These notes report only estimates from a machine-learned model of what the named methods would give, not calculations or measurements. Some random noise has been added.

In this work, the defect-defect binding energy for a defect pair in ML tungsten diselenide with substitutional vanadium on the W site next to an adsorbed Mn atom (remark: all defects neutral) at the ML-predicted DFT-HSE06 level is 3.3 eV.
The ML-predicted DFT-HSE06 number for the pairing energy (energy released on pairing) for neutral pair from neutral constituents of a pair made of an In dopant on a Hf site and a Mo dopant on a Hf site (In_Hf–Mo_Hf) in monoclinic HfO2 is about 1.41 eV.
Applied to V(N)–Cu(i) in wurtzite GaN (P63mc, No. 186), ML-predicted DFT-HSE06 gives the E_bind (neutral pair from neutral constituents, positive = bound) as 3.0 eV.
Going by ML-predicted DFT-HSE06, the binding energy (positive if they attract) (between neutral defects) for the Cl-Na pair (Cl_C–Na_i) in 4H-SiC should be 0.70 eV.
In the case of a pair of adjacent defects in ML molybdenum diselenide comprising Cr occupying one Mo site and an added Zn atom on top of the layer, the binding energy (separated minus paired, all defects neutral) from ML-predicted DFT-HSE06 is 1.71 eV.
Evaluating the pair binding energy (neutral defects, energy cost of separating the pair) for the (Ag_i–Co_Y) defect complex in cubic Y2O3 with ML-predicted DFT-HSE06 gives 2.1 eV.
The ML-predicted DFT-HSE06 value of the binding energy of the complex (energy cost of separating the pair) for neutral pair from neutral constituents for the W interstitial adjacent to Si substituting for O in rutile GeO2 is 3.2 eV.
For a system consisting of Ru on Ga's site next to Sn on Ga's site in zinc-blende GaP (F-43m), the ML-predicted DFT-HSE06 pair binding energy for neutral pair from neutral constituents (positive if bound) is 0.4 eV.
We report the ML-predicted DFT-HSE06 binding energy (positive if they attract) (between neutral defects) for P on As's site next to interstitial Cl in CuAu-I ordered InGaAs2 (P-4m2, an ordered alloy) as 0.4 eV.
